Estimated by a model fitted to DFT

estimated r2SCAN+rVV10 gives the C2/m Pt3Si(110)/Pmc2_1 AlInN2(010) [wurtzite (10-10)] interface (remark: this method failed a lab check: work of separation) a work of separation of 2.7 J/m². estimated r2SCAN+rVV10 predicts that P63/mmc Hf(10-11) on Fd-3m Si(111) (remark: this method failed a lab check: work of separation) has a work of separation of 3.53 J/m². estimated r2SCAN+rVV10 predicts that the R-3m Bi(0001)/I4/mmm Bi2O2Te(101) interface (remark: this method failed a lab check: work of separation) has a work of separation of 0.35 J/m². estimated r2SCAN+rVV10 predicts that the P2_1/m TaSe3(10-1)/Fm-3m YH2(111) interface has a work of separation of 1.53 J/m². estimated r2SCAN+rVV10 gives the Pnma TlAgTe(001)/R-3 MgTiO3(0001) interface a work of separation of 0.62 J/m². estimated r2SCAN+rVV10 gives the I4_1md NbP(103)/R-3c LaCuO3(01-12) interface a work of separation of 3.39 J/m². estimated r2SCAN+rVV10 gives the Cmcm Zr3AlN(001)/P-3m1 Sc2C(0001) interface a work of separation of 2.6 J/m². estimated r2SCAN+rVV10 gives Al(111) on Mo2N(001) (anti-anatase type) (remark: this method has passed no lab check, and failed one on pairs that react) a work of separation of 2.92 J/m². estimated r2SCAN+rVV10 gives the Pnma SrNbO3(010)/P31c Ge3N4(10-10) interface (remark: this method failed a lab check: work of separation) a work of separation of 2.66 J/m². estimated r2SCAN+rVV10 predicts that Ti(0001) on TiSi2(111) (C54 structure) (remark: this method has passed no lab check, and failed one on pairs that react) has a work of separation of 3.87 J/m². estimated r2SCAN+rVV10 predicts that I41/a SrAu2O4(112) on P63mc CdSe(10-10) has a work of separation of 1.08 J/m². estimated r2SCAN+rVV10 predicts that the Fm-3m Li2Te(111)/P-3m1 MgI2(0001) interface has a work of separation of 0.15 J/m².